ML-r²SCAN+rVV10 with HSE06 band edges predicts that 1L GaTe on a 1T-TaSe2 electrode (remark: this method failed a lab check) has an Ec − EF at the interface of 1.27 eV.
ML-r²SCAN+rVV10 with HSE06 band edges gives monolayer MoSe2 on TiS2 (remark: this method failed a lab check) an Ec − EF at the interface of 1.73 eV.